Estimated by a model fitted to DFT

Q: What does ML-hybrid DFT (HSE06) give for the complex formed by a substitutional arsenic impurity at the aluminum site and a substitutional iodine impurity at the oxygen site in α-alumina (remark: shallow levels aren't counted)?
A: The transition level below conduction band (+3/+1) is 4.8 eV.

Q: What does ML-estimated hybrid DFT (HSE06) give for F on O's site next to Zn on Hf's site in HfZrO4 (space group Pc) (an ordered alloy) (remark: shallow levels aren't counted)?
A: The transition level below conduction band (-1/-3) is 0.34 eV.

Q: What does ML-estimated hybrid DFT (HSE06) give for the complex formed by a substitutional lithium impurity at the zinc site and a substitutional sulfur impurity at the oxygen site in IGZO (InGaZnO₄) (space group P2/m) (alloy in an ordered configuration) (remark: shallow levels aren't counted)?
A: The transition level below conduction band (+4/+3) is 2.63 eV.

Task: estimate the ML-estimated hybrid DFT (HSE06) result for the complex formed by a substitutional iron impurity at the gallium site and interstitial iron in 3C-gallium phosphide (remark: shallow levels aren't counted).
Answer: transition level below conduction band (+1/0) 1.76 eV

Q: What does surrogate hybrid DFT (HSE06) give for the complex formed by a substitutional magnesium impurity at the lanthanum site and a substitutional silicon impurity at the oxygen site in hexagonal lanthanum oxide (remark: shallow levels aren't counted)?
A: The transition level below conduction band (-1/-2) is 1.58 eV.

Q: What does estimated hybrid DFT (HSE06) give for the complex formed by a substitutional magnesium impurity at the molybdenum site and interstitial fluorine in 2H-molybdenum disulfide (space group P6₃/mmc) (remark: shallow levels aren't counted)?
A: The transition level below conduction band (0/-1) is 1.33 eV.

Task: estimate the estimated hybrid DFT (HSE06) result for the complex formed by a substitutional silver impurity at the yttrium site and a substitutional zirconium impurity at the yttrium site in bixbyite yttrium oxide (remark: shallow levels aren't counted).
Answer: transition level below conduction band (+2/+1) 5.35 eV

Task: estimate the estimated hybrid DFT (HSE06) result for Mg on W's site next to interstitial Li in 2H-WSe2 (space group P63/mmc) (remark: shallow levels aren't counted).
Answer: transition level below conduction band (-1/-2) 0.69 eV

Q: What does ML-hybrid DFT (HSE06) give for the complex formed by a substitutional oxygen impurity at the nitrogen site and interstitial nickel in boron nitride (BN) (space group F4̄3m) (remark: shallow levels aren't counted)?
A: The transition level below conduction band (+1/0) is 1.77 eV.

Task: estimate the ML-predicted hybrid DFT (HSE06) result for the complex formed by a substitutional aluminum impurity at the hafnium site and a substitutional iron impurity at the silicon site in zircon-type hafnium silicate (remark: shallow levels aren't counted).
Answer: transition level below conduction band (-2/-3) 2.12 eV

Task: estimate the surrogate hybrid DFT (HSE06) result for Lu on Hf's site next to Sc on Hf's site in HfO2 (space group Pca21) (remark: shallow levels aren't counted).
Answer: transition level below conduction band (+1/0) 5.55 eV